rhombohedral AlF$_{3}$(10$\bar{1}$4) deposited on monoclinic Cu$_{2}$SiS$_{3}$(010) by ML-r²SCAN+rVV10 with HSE06 band edges -> VBO (film − the substrate) -6.63 eV